# Surrogate-model predictions for possibly hypothetical materials

[ML-r2SCAN with HSE06 band edges] ScAuCaS3 (space group Cmcm), Au-on-Sc antisite defect (remark: further charges may be stable): ε(-/0) − E_v = 0.35 eV
[ML-r2SCAN+rVV10] two-layer Mn2Ga2Se5 (remark: this method failed a lab check): W_sep = 0.272 J/m^2
[ML-r2SCAN with HSE06 band edges] BaSb2O6 (space group P-31m), O self-interstitial (remark: further charges may be stable): ε(0/+) − E_v = 1.67 eV
[ML-r2SCAN+rVV10 with HSE06 band edges] CuAu(101) on C(110) (diamond structure): Schottky barrier to the conduction band = 4.04 eV
[ML-r2SCAN+rVV10] TaNpO4 (101) surface (space group C2/c): ionization potential (IP) = 3.53 eV
[ML-HSE06 + SOC] GaAs0.5625P0.125Sb0.3125/In0.5Al0.5As on InP(001) (remark: this method failed a lab check): valence band step from the second layer to the first layer = 0.61 eV
[ML-r2SCAN+rVV10] amorphous Ge–As–Te (23 at.% Ge, 34 at.% As and 43 at.% Te) (remark: a learned potential made the glass): Young's modulus (Y) = 23.8 GPa
[ML-r2SCAN+rVV10 with HSE06 band edges] tetragonal K2PdCl4(201)/rock-salt KH(110) interface, fit 2: valence band step from the substrate to the film = -1.91 eV
[ML-DFT (r2SCAN)] Ga2Zr5Sc (space group P4/mmm): formation energy from the elements = -0.31 eV per atom
[ML-r2SCAN+rVV10 with HSE06 band edges] 1L MoSSe (Se side down) in contact with Au(111) (remark: this method failed a lab check): Schottky barrier to the conduction band = 0.92 eV
[ML-r2SCAN+rVV10] Fm-3m HfB12(100) on P42/mnm ZnF2(100) (remark: this method failed a lab check): ideal work of separation = 1.51 J/m^2
[ML-r2SCAN+U] MoTaFe2O6 (100) surface (space group P2_1/c): surface energy = 1.17 J/m^2